{"formula": "interface between Co(0001) and ZnF2(100) (rutile type)", "xc": "ML-r2SCAN+rVV10 with HSE06 band edges", "n-SBH [eV]": 1.9}
{"formula": "Ti(0001) on Al-ended LiAlO2(101) (γ-LiAlO2 structure)", "xc": "ML-r2SCAN+rVV10 with HSE06 band edges", "n-SBH [eV]": 2.3}
{"formula": "interface between Pb(111) and TiO2(110) (rutile structure)", "xc": "ML-r2SCAN+rVV10 with HSE06 band edges", "n-SBH [eV]": 0.5}
{"formula": "interface between Cu(111) and TiO2(100) (rutile structure)", "xc": "ML-r2SCAN+rVV10 with HSE06 band edges", "n-SBH [eV]": 0.3}
{"formula": "interface between Hf(0001) and GeO2(110) (rutile structure)", "xc": "ML-r2SCAN+rVV10 with HSE06 band edges", "n-SBH [eV]": 0.3}
{"formula": "interface between Au(001) and LaScO3(010) (orthorhombic perovskite type)", "xc": "ML-r2SCAN+rVV10 with HSE06 band edges", "n-SBH [eV]": 3.9}
{"formula": "interface between AgMg(110) and TiO2-ended BaTiO3(001) (cubic perovskite type)", "xc": "ML-r2SCAN+rVV10 with HSE06 band edges", "n-SBH [eV]": -0.1}
{"formula": "interface between CuPd(110) and WO3(−101) (monoclinic tungsten trioxide type)", "xc": "ML-r2SCAN+rVV10 with HSE06 band edges", "n-SBH [eV]": 0.1}